Compound & Symmetry & System & Method & ΔEf [eV] \\
\hline
tetragonal NdFeSi & P4/nmm & neutral neodymium monovacancy, Nd-rich limit & ML-DFT (r2SCAN) & 3.22 \\
orthorhombic SrAlF5 & P2_12_12_1 & neutral aluminum monovacancy, Al-rich limit & ML-DFT (r2SCAN) & 16.18 \\